# Predictions of a model fitted to DFT for possibly hypothetical materials (not simulated directly)

W₇PtHf₁₄N₂O₅₅ [P2₁/c, #14] by ML-hybrid DFT (HSE06) -> predicted E_gap 2.6 eV
TiSn₃Ba₄O₁₂ [P4/mmm, #123] by ML-hybrid DFT (HSE06) -> predicted E_gap 3.5 eV
Y₃NdCa₄O₁₀ [Fdd2, #43] by ML-hybrid DFT (HSE06) (remark: 4f levels left out) -> predicted E_gap 5.4 eV
SrWN2 [P21/m] by ML-hybrid DFT (HSE06) -> predicted E_gap 0.0 eV
LTT NiPr₂O₄ by ML-hybrid DFT (HSE06) (remark: 4f levels left out) -> predicted E_gap 3.4 eV
NbTiZn₂CaN₅ [Cc, #9] by ML-hybrid DFT (HSE06) -> predicted E_gap 3.2 eV
Hg₂Ag₃AlNaCs₃Te₇ [I4̄m2, #119] by ML-hybrid DFT (HSE06) -> predicted E_gap 1.2 eV
HgCrN [P6̄m2, #187] by ML-hybrid DFT (HSE06) -> predicted E_gap 0.0 eV